Approximate values: calculated results with some random noise added.

Question: For Y in Au at 900 K, what is the grain-boundary segregation free energy ΔG_seg in approximate DFT (r2SCAN)? Answer: about -0.24 eV.
The approximate r²SCAN+rVV10 with HSE06 band edges number for the CBO (Mo₀.₇₅W₀.₂₅Te₂ − InSe) of a bilayer with W₀.₂₅Mo₀.₇₅Te₂ on top of InSe is about 0.14 eV.
Going by approximate DFT (r2SCAN), the migration barrier for 3D diffusion for vacancy-assisted diffusion of substitutional tin on rhodium sites in fcc elemental rhodium should be 2.53 eV.
Turning to BiCa deposited on amorphous ZrO₂ (remark: a learned potential made the glass), the approximate DFT (r2SCAN) unrelaxed interfacial separation energy per unit area amounts to about 2.0 J/m^2.
Evaluating the Eb (neutral defects, positive if bound) for the Zn_Si–Cuᵢ complex in diamond cubic elemental silicon with approximate hybrid DFT (HSE06) gives about 1.89 eV.
The approximate r²SCAN (VASP, relaxed, spin orbit: False) result for the electron barrier height shift of a-Ti₀.₅₀Si₀.₅₀/Si interface model 10 with In_Si in plane 2 (site 2, 4 Si in the first shell) is about 0.3 eV.
For reference, the approximate PBE0 trap level Et − Ev (0/1-) for Mg on B's site next to a vacancy of N in h-BN (P63/mmc) is 4.91 eV.
The trap level Et − Ev (4-/5-) that approximate PBE0 assigns to the Nb_Hf–V_Hf complex in monoclinic hafnium(IV) oxide (remark: Nb_Hf–v_Hf(-4) may not be converged; Nb_Hf–v_Hf(-5) may not be converged; Nb_Hf–v_Hf can rearrange into a lower defect; at or just beyond a band edge in HSE06) is 6.08 eV.
The approximate hybrid DFT (HSE06) result for the Eb (neutral defects, positive if bound) of the As_Ga–Mg_Ga complex in zinc-blende gallium monoarsenide (F4̄3m) is about 1.3 eV.
